Estimates, from a fitted model

The standard ML-estimated energy gap of Gd0.7Tb0.3PS4 is 3.01 eV.
Typical ML-estimated band gap of I0.99Ni0.01: 0.70 electron volts
Cu3Sb0.22Sn0.78S4 (room temperature) — ML-estimated bandgap: 0.93 eV
The ML-estimated band gap energy of Zn6Se5Br2 is generally given as 2.84 electron volts.
RhPtAgS4; ML-estimated band gap E_g; 0.68 eV
Here we consider Cu0.32Bi2Se2.76Te0.24, which has an ML-estimated band-gap energy of 0.68 eV.
GaAs0.99Bi0.01 is associated with an ML-estimated band gap of 1.32 eV.
Summary
NdSeCl (P3m1, No. 156)
ML-estimated forbidden gap: 2.9 eV